amorphous Si57B13C19H11 at 2.463 g/cm³ by ML-r2SCAN+rVV10 (remark: a learned potential made the glass) → E 155 GPa
BaSnO3/Ca0.5Pb0.5SnO3 on YInO3(001) by an ML model of a dielectric-dependent hybrid + SOC (remark: this method failed a lab check) → conduction band offset (Ca₀.₅Pb₀.₅SnO₃ relative to BaSnO₃) 1.14 eV
Zr(10-10) contact to single-layer MoS₂ by ML-r2SCAN+rVV10 → work of separation without relaxation 3.11 J m⁻²
monoclinic Y₂Si₂AgS₈O₄ in #15 by ML-PBE0 → total (electronic + ionic) dielectric constant 9.8
rhombohedral YI₃(0001)/cubic Si(111), lattice match 2 by ML-r2SCAN+rVV10 with HSE06 band edges → valence band offset (YI₃ relative to Si) -1.74 eV
cubic In₃AlP₄ in #215, Ti-on-In substitution by an ML model of the study of a defect (r2SCAN, against HSE06's band edges) (remark: further charges may be stable) → mid-gap defect formation energy in the most favourable chemical-potential limit 1.76 eV
cubic NaCl(100)/tetragonal Pb₂ZrTiO₆(110) [perovskite (100)] by ML-r2SCAN+rVV10 with HSE06 band edges → valence band offset (NaCl relative to Pb₂ZrTiO₆) -1.31 eV
amorphous Y15Se50Te35 by ML-r2SCAN+rVV10 (remark: a learned potential made the glass) → mass density 5.14 g/cc
Ga(010) deposited on Ni₂Si(101) by ML-r2SCAN+rVV10 (remark: this method failed a lab check) → reversible work per unit area to separate the interface into two free surfaces 2.74 J m⁻²
hexagonal ZrYS₂ in #194 by ML-hybrid DFT (HSE06) → estimated band-gap energy 0.00 eV
orthorhombic ruthenium monophosphide(201) surface in #62 by ML-DFT (r2SCAN) → work function 5.09 eV
tetragonal In₃AuGa₂ in #123 by ML-DFT (r2SCAN) → plasma energy 8.70 eV